Surrogate-model predictions

* Fm-3m Al(110) on Aem2 Bi2TeO5(100): ML-r²SCAN+rVV10 (remark: this method failed a lab check: work of separation) ideal work of separation (W_sep) 1.06 J m-2
* BaS(100) grown on HfPdSn(100): ML-r²SCAN+rVV10 ideal work of separation (W_sep) 1.4 J m-2